Provenance: each value below was estimated by a machine-learned model emulating the named method, and none was calculated or measured. Some random noise has been added.

The estimated HSE06 hybrid DFT functional places the pair binding energy (> 0 is attractive) for neutral pair from neutral constituents for vanadium on Si's site next to interstitial H in diamond cubic Si (Fd-3m) at 1.81 eV.
[estimated r2SCAN meta-GGA] The dopant segregation energy for one B atom in an interstitial position at the buried interface of ZrGe<sub>2</sub>-covered Si(100) (remark: an idealized interface) is about -2.31 eV.
For Cu at an interstitial site at an interface site in the Rh<sub>2</sub>Si/Si(111) stack (remark: an idealized interface), estimated r2SCAN meta-GGA gives the interfacial dopant segregation energy as -1.8 eV.
If you need the work of adhesion (energy per area to part the interface into relaxed surfaces, leaving the impurity where the energy is lower) for the TiAl(101)/Ti<sub>2</sub>N(101) (anti-rutile type) junction incorporating Cr at a dose of 8.8e14 cm^-2 (remark: not checked against measurements), estimated r2SCAN meta-GGA gives about 4.1 J m⁻².
Q: What is the estimated r2SCAN+rVV10 relaxed work of separation (cost per unit area of detaching the film, with the impurity on the more favourable face) for the Ni(111)/ZrO<sub>2</sub>(001) (baddeleyite structure) interface after the addition of 9.9e14 C atoms per square centimetre (remark: this method failed a lab check: a work of adhesion's change between two substrates)? A: 0.89 J m⁻².
The binding energy (positive if they attract) (between neutral defects) for B on Ge's site next to N on Ge's site in diamond-cubic Ge (Fd-3m), according to estimated HSE06 hybrid DFT, is 0.8 eV.
Checked the estimated r2SCAN meta-GGA interfacial dopant segregation energy for a substitutional Sb atom at the boundary between SiGe(110) and a film of NiGe (remark: an idealized interface) and got -1.28 eV.
